Rough figures, taken from calculations and perturbed at random

Task: estimate the approximate HSE06 result for the C-Ge pair (C$_{Si}$–Ge$_{Si}$) in β-Si$_3$N$_4$.
Answer: binding energy (positive if bound) for C$_{Si}$ (q = -2) + Ge$_{Si}$ (q = 0) → (C$_{Si}$–Ge$_{Si}$) (q = -2) 0.11 eV

Task: estimate the approximate HSE06 result for the C-N pair (C$_{As}$–N$_{As}$) in GaAs.
Answer: binding energy (positive if bound) for E$_F$ = E$_v$ + E$_g$/2 -0.3 eV

Task: estimate the approximate HSE06 result for the B-H pair (B$_{Si}$–H$_{i}$) in Si.
Answer: binding energy (positive if bound) for p-type limit, E$_F$ = E$_v$ 1.11 eV

Q: What does approximate HSE06 give for the S-Ti pair (S$_{O}$–Ti$_{Hf}$) in monoclinic HfO$_2$?
A: The binding energy (positive if bound) for S$_{O}$ (q = 0) + Ti$_{Hf}$ (q = 0) → (S$_{O}$–Ti$_{Hf}$) (q = 0) is 0.63 eV.

Task: estimate the approximate HSE06 result for Ge on Si's site next to interstitial C in 4H-SiC (P63mc).
Answer: binding energy (positive if bound) for Ge$_{Si}$ (q = 0) + C$_{i}$ (q = 0) → (Ge$_{Si}$–C$_{i}$) (q = 0) -0.53 eV

Q: What does approximate HSE06 give for Be on Al's site next to Sc on Al's site in wurtzite AlN (P63mc)?
A: The binding energy (positive if bound) for neutral defects is -0.03 eV.

Task: estimate the approximate HSE06 result for the La-La pair (La$_{Hf}$–La$_{Zr}$) in monoclinic HfZrO$_4$ (Pc) (modeled as an ordered alloy) (remark: the host may rearrange around La_Hf–La_Zr(+2); the host may rearrange around La_Hf(+1); the host may rearrange around La_Zr(+1)).
Answer: binding energy (positive if bound) for La$_{Hf}$ (q = +1) + La$_{Zr}$ (q = +1) → (La$_{Hf}$–La$_{Zr}$) (q = +2) 1.2 eV

Q: What does approximate HSE06 give for the C-F pair (C$_{O}$–F$_{O}$) in α-Al$_2$O$_3$ (R-3c) (remark: C_O–F_O(+7) has rearranged away from the named sites; C_O–F_O(+7) may not be converged; C_O(+6) may not be converged)?
A: The binding energy (positive if bound) for p-type limit, E$_F$ = E$_v$ is -2.5 eV.

Task: estimate the approximate HSE06 result for the Zn-H pair (Zn$_{In}$–H$_{i}$) in bixbyite In$_2$O$_3$ (Ia-3) (remark: the host may rearrange around Zn_In(+1)).
Answer: binding energy (positive if bound) for Fermi level at the host's own trapped hole's level 0.03 eV

Task: estimate the approximate HSE06 result for the As-O pair (As$_{N}$–O$_{N}$) in GaN.
Answer: binding energy (positive if bound) for As$_{N}$ (q = 0) + O$_{N}$ (q = +1) → (As$_{N}$–O$_{N}$) (q = +1) -0.14 eV

Task: estimate the approximate HSE06 result for the N-Li pair (N$_{O}$–Li$_{i}$) in alpha-quartz SiO$_2$.
Answer: binding energy (positive if bound) for neutral defects 5.03 eV

Task: estimate the approximate HSE06 result for the Al-Li pair (Al$_{Mg}$–Li$_{Mg}$) in MgO.
Answer: binding energy (positive if bound) for neutral defects 6.57 eV

Q: What does approximate HSE06 give for a vacancy of C next to a vacancy of C in C (Fd-3m)?
A: The binding energy (positive if bound) for v$_{C}$ (q = +1) + v$_{C}$ (q = +1) → (v$_{C}$–v$_{C}$) (q = +2) is 3.55 eV.

Task: estimate the approximate HSE06 result for the N-Si pair (N$_{O}$–Si$_{Zr}$) in m-ZrO$_2$ (remark: the host may rearrange around N_O–Si_Zr(+7); N_O–Si_Zr(+7) may not be converged).
Answer: binding energy (positive if bound) for N$_{O}$ (q = +5) + Si$_{Zr}$ (q = +1) + h⁺ → (N$_{O}$–Si$_{Zr}$) (q = +7) 1.94 eV

Q: What does approximate HSE06 give for Cl on S's site next to Re on Mo's site in 2H-MoS2 (P63/mmc) (remark: the donor level of Re_Mo is probably too deep)?
A: The binding energy (positive if bound) for Cl$_{S}$ (q = 0) + Re$_{Mo}$ (q = +1) → (Cl$_{S}$–Re$_{Mo}$) (q = +1) is -0.76 eV.

Q: What does approximate HSE06 give for the Ga-vacancy pair (Ga$_{Zn}$–v$_{In}$) in monoclinic InGaZnO$_4$ (P2/m) (modeled as an ordered alloy) (remark: Ga_Zn–v_In can rearrange into a lower defect)?
A: The binding energy (positive if bound) for Ga$_{Zn}$ (q = +1) + v$_{In}$ (q = -3) → (Ga$_{Zn}$–v$_{In}$) (q = -2) is 1.17 eV.

Task: estimate the approximate HSE06 result for the Mg-S pair (Mg$_{B}$–S$_{N}$) in cubic BN (F-43m).
Answer: binding energy (positive if bound) for Mg$_{B}$ (q = 0) + S$_{N}$ (q = +1) → (Mg$_{B}$–S$_{N}$) (q = +1) -0.52 eV

Q: What does approximate HSE06 give for the La-La pair (La$_{Hf}$–La$_{Hf}$) in tetragonal HfSiO$_4$ (I4$_1$/amd)?
A: The binding energy (positive if bound) for La$_{Hf}$ (q = -1) + La$_{Hf}$ (q = -1) → (La$_{Hf}$–La$_{Hf}$) (q = -2) is -0.15 eV.

Q: What does approximate HSE06 give for the In-Sb pair (In$_{Sn}$–Sb$_{Sn}$) in rutile SnO$_2$?
A: The binding energy (positive if bound) for In$_{Sn}$ (q = 0) + Sb$_{Sn}$ (q = +1) → (In$_{Sn}$–Sb$_{Sn}$) (q = +1) is 0.15 eV.

Q: What does approximate HSE06 give for the O-H pair (O$_{P}$–H$_{i}$) in InP?
A: The binding energy (positive if bound) for O$_{P}$ (q = +1) + H$_{i}$ (q = +1) → (O$_{P}$–H$_{i}$) (q = +2) is 0.93 eV.